ML-HSE06 predicts that CuPO4 in Pnma, No. 62 has a predicted band gap of 1.52 eV.

ML-HSE06 predicts that Al4O9Bi2 in Cmc21, No. 36 has a predicted band gap of 4.48 eV.